Estimated by a model fitted to DFT

Task: estimate the surrogate HSE06 hybrid DFT result for the (Mn_{i}–Ag_{Hf}) defect complex in monoclinic hafnium dioxide (remark: shallow levels aren't counted).
Answer: trap level Et − Ev (−3/−2) 4.36 eV

Q: What does estimated HSE06 hybrid DFT give for the (Li_{Si}–Li_{Si}) defect complex in Si2N2O (disilicon dinitride oxide) (space group Cmc2_1, orthorhombic) (remark: shallow levels aren't counted)?
A: The trap level Et − Ev (−5/−4) is 3.86 eV.

Q: What does estimated HSE06 hybrid DFT give for a pair made of an interstitial vanadium atom and substitutional Se on the S site in tungstenite (tungsten disulphide) (space group P6_3/mmc, hexagonal) (remark: shallow levels aren't counted)?
A: The trap level Et − Ev (0/+1) is 1.22 eV.

Task: estimate the ML-HSE06 hybrid DFT result for the (Re_{C}–Au_{Si}) defect complex in 4H-carborundum (space group P6_3mc, hexagonal) (remark: shallow levels aren't counted).
Answer: trap level Et − Ev (−2/−1) 2.67 eV

Task: estimate the surrogate HSE06 hybrid DFT result for the (V_{Zr}–La_{Hf}) defect complex in ordered Hf0.5Zr0.5O2 (space group Pc, monoclinic) (an ordered alloy) (remark: shallow levels aren't counted).
Answer: trap level Et − Ev (−5/−3) 2.28 eV

Q: What does ML-HSE06 hybrid DFT give for F on O's site next to interstitial Li in α-quartz SiO2 (space group P3221) (remark: shallow levels aren't counted)?
A: The trap level Et − Ev (0/+2) is 3.75 eV.

Task: estimate the ML-predicted HSE06 hybrid DFT result for the (Co_{i}–Li_{Ga}) defect complex in α-gallium(III) nitride (remark: shallow levels aren't counted).
Answer: trap level Et − Ev (0/+1) 1.25 eV

Task: estimate the estimated HSE06 hybrid DFT result for the (Ni_{i}–Ti_{Al}) defect complex in wurtzite aluminium nitride (remark: shallow levels aren't counted).
Answer: trap level Et − Ev (−1/0) 4.83 eV

Task: estimate the estimated HSE06 hybrid DFT result for Ag on Si's site next to interstitial Cl in diamond cubic Si (space group Fd-3m) (remark: shallow levels aren't counted).
Answer: trap level Et − Ev (−1/0) 0.9 eV

Task: estimate the surrogate HSE06 hybrid DFT result for the (W_{Sn}–C_{Sn}) defect complex in cassiterite (stannic oxide) (remark: shallow levels aren't counted).
Answer: trap level Et − Ev (+1/+2) 2.4 eV

Q: What does ML-estimated HSE06 hybrid DFT give for Al on Hf's site next to Mg on Si's site in HfSiO4 (space group I41/amd) (remark: shallow levels aren't counted)?
A: The trap level Et − Ev (+1/+2) is 0.08 eV.

Task: estimate the ML-predicted HSE06 hybrid DFT result for the (Cu_{i}–C_{Al}) defect complex in corundum (aluminium oxide) (remark: shallow levels aren't counted).
Answer: trap level Et − Ev (+1/+2) 4.04 eV